Estimates for ideal, clean interfaces

{"formula": "B27-TiB (101)/trigonal Ni2In3 (0001) stack", "xc": "ML-r2SCAN+rVV10", "work of separation [J/m²]": 3.1}